A fitted model's guesses for real and hypothetical materials:

ML-r2SCAN meta-GGA run on Cr3Al2NiS8 (No. 160) finished: hole mass = 2.79 m_e
ML-HSE06 + SOC run on interface of InxGa1−xP (x = 0.4375) with GaAs1−xSbx (x = 0.75) (substrate: GaAs(001)) (remark: this method failed a lab check) finished: electron barrier from the first layer into the second = -0.02 eV
ML-r2SCAN meta-GGA run on a-Si0.66B0.3P0.04O1.87 (remark: a learned potential made the glass) finished: static dielectric constant = 3.67
ML-r2SCAN meta-GGA run on Zr7Sb6F10 (No. 174) finished: bulk modulus = 95 GPa
ML-r²SCAN, from the Fermi surface run on Zr2SbN2 (No. 194) finished: mean plasma frequency = 4.94 eV
ML-r²SCAN+rVV10 with HSE06 band edges run on P21/c MoO2(10-1) on I41/amd HfSiO4(100) (remark: this method failed a lab check) finished: electron barrier = 3.46 eV
ML-r²SCAN+rVV10 run on RuSb2(010) on top of CaGa4O7(110) (remark: this method failed a lab check) finished: work of separation = 0.92 J/m²
ML-r²SCAN+U run on Mn2CuSrF8 (No. 65) finished: electron effective mass = 9.6 electron masses
ML-r2SCAN meta-GGA run on Ag3Zn5Ca3Sr6 (No. 149) finished: formation energy = -0.17 eV per atom
ML-r2SCAN meta-GGA run on Al3YO6 (No. 15), neutral vacant O site, O-rich conditions finished: formation energy = 6.56 eV
ML-r²SCAN, from the Fermi surface run on Au3Pd4Nb2MnY9 (No. 6) finished: mean plasma frequency = 2.06 eV
ML-r²SCAN+rVV10 run on NdS(100) on top of CaF2(111) (remark: this method failed a lab check) finished: work of separation = 0.49 J/m²